Properties predicted by machine learning for materials that may not exist (not calculations)

monolayer MoS2 supported on Pd(111) / ML-r2SCAN+rVV10 with HSE06 band edges (remark: this method failed a lab check) / n-type SBH 0.93 eV